# Values estimated by a neural network for known or invented materials (not simulated directly)

ML-r2SCAN+D3 run on a-Ge-S-Si-Te (37 at.% S, 8 at.% Si and 7 at.% Te, balance Ge) (remark: a learned potential made the glass) finished: formation energy E_f = -0.1 eV per atom
ML-r2SCAN+D3 run on amorphous Sb22Se57S21 (remark: a learned potential made the glass) finished: formation energy E_f = 0.0 eV per atom
ML-r2SCAN run on amorphous yttrium magnesium tellurium oxide (Mg/(Y+Mg+Te) = 0.26, Te/(Y+Mg+Te) = 0.08) (remark: a learned potential made the glass) finished: formation energy E_f = -3.2 eV per atom
ML-r2SCAN+D3 run on a-S-Te-Sb-As (32 at.% Te, 23 at.% Sb and 3 at.% As, balance S) (remark: a learned potential made the glass) finished: formation energy E_f = -0.1 eV per atom
ML-r2SCAN run on amorphous Si59La23Ta15Al3 oxide (remark: a learned potential made the glass) finished: formation energy E_f = -3.1 eV per atom
ML-r2SCAN run on amorphous Y66Te31Sc3 oxynitride with 12% N (remark: a learned potential made the glass) finished: formation energy E_f = -2.7 eV per atom
ML-r2SCAN run on a-SiScON (35.3 at.% Si, 2.3 at.% Sc, 39.3 at.% O and 23.1 at.% N) (remark: a learned potential made the glass) finished: formation energy E_f = -2.2 eV per atom
ML-r2SCAN run on a-SiScTiON (18.7 at.% Si, 16.1 at.% Sc, 2.6 at.% Ti, 53.8 at.% O and 8.8 at.% N) (remark: a learned potential made the glass) finished: formation energy E_f = -3.0 eV per atom
ML-r2SCAN+D3 run on a-Se-Sb-As-P (25 at.% Sb, 10 at.% As and 9 at.% P, balance Se) (remark: a learned potential made the glass) finished: formation energy E_f = -0.1 eV per atom
ML-r2SCAN run on a-AlSiScON (16.4 at.% Al, 14.4 at.% Si, 9.2 at.% Sc, 46.3 at.% O and 13.8 at.% N) (remark: a learned potential made the glass) finished: formation energy E_f = -2.7 eV per atom
ML-r2SCAN+D3 run on amorphous Ga20S80 (remark: a learned potential made the glass) finished: formation energy E_f = -0.2 eV per atom
ML-r2SCAN run on a-AlSiON (22.4 at.% Al, 18.3 at.% Si, 37.3 at.% O and 21.9 at.% N) (remark: a learned potential made the glass) finished: formation energy E_f = -2.3 eV per atom
ML-r2SCAN run on amorphous aluminum silicon yttrium oxide (Si/(Al+Si+Y) = 0.43, Y/(Al+Si+Y) = 0.13) (remark: a learned potential made the glass) finished: formation energy E_f = -3.1 eV per atom
ML-r2SCAN+D3 run on a-Te-Ge-Ga (22 at.% Ge and 8 at.% Ga, balance Te) (remark: a learned potential made the glass) finished: formation energy E_f = 0.0 eV per atom
ML-r2SCAN+D3 run on a-Se-Ge-As-Si (36 at.% Ge, 15 at.% As and 9 at.% Si, balance Se) (remark: a learned potential made the glass) finished: formation energy E_f = -0.1 eV per atom
ML-r2SCAN+D3 run on a-Se-Sb-Ga-Ge (21 at.% Sb, 14 at.% Ga and 11 at.% Ge, balance Se) (remark: a learned potential made the glass) finished: formation energy E_f = -0.3 eV per atom
ML-r2SCAN run on amorphous aluminum tantalum magnesium silicon oxide (Ta/(Al+Ta+Mg+Si) = 0.27, Mg/(Al+Ta+Mg+Si) = 0.2, Si/(Al+Ta+Mg+Si) = 0.16) (remark: a learned potential made the glass) finished: formation energy E_f = -3.0 eV per atom
ML-r2SCAN+D3 run on amorphous As32Sb21Se47 (remark: a learned potential made the glass) finished: formation energy E_f = 0.0 eV per atom
ML-r2SCAN run on amorphous Si65Ta23Sc12 oxide (remark: a learned potential made the glass) finished: formation energy E_f = -3.0 eV per atom
ML-r2SCAN run on a-SiMgSrON (22.2 at.% Si, 11.7 at.% Mg, 6.5 at.% Sr, 53.7 at.% O and 6 at.% N) (remark: a learned potential made the glass) finished: formation energy E_f = -2.8 eV per atom
ML-r2SCAN+D3 run on a-Sb-Se-S (37 at.% Se and 19 at.% S, balance Sb) (remark: a learned potential made the glass) finished: formation energy E_f = -0.2 eV per atom
ML-r2SCAN+D3 run on a-Te-Ge-Ga (32 at.% Ge and 7 at.% Ga, balance Te) (remark: a learned potential made the glass) finished: formation energy E_f = 0.0 eV per atom
ML-r2SCAN run on a-GeAlTaON (26.5 at.% Ge, 9.1 at.% Al, 2.3 at.% Ta, 41.6 at.% O and 20.5 at.% N) (remark: a learned potential made the glass) finished: formation energy E_f = -1.8 eV per atom
ML-r2SCAN+D3 run on a-Te-As-S-Ge (21 at.% As, 16 at.% S and 9 at.% Ge, balance Te) (remark: a learned potential made the glass) finished: formation energy E_f = 0.0 eV per atom